Neural-network predictions (not calculations).

Compound, Space group, Case, Method, Valence band maximum below the vacuum level [eV]
rhombohedral Be3N2, "R3m, no. 160", "(01-18) surface, from the bulk band edges", ML-DFT-HSE06, 5.7
monoclinic Y2MgO4, "C2/m, no. 12", "(311) surface, from the bulk band edges", ML-DFT-HSE06, 6.5